# Neural-network predictions (not calculations)

1. Ba2YSbO6 (Fm-3m), interstitial H: ML-r²SCAN, against HSE06's band edges distance of the deepest charge transition level from the closer band edge 1.5 eV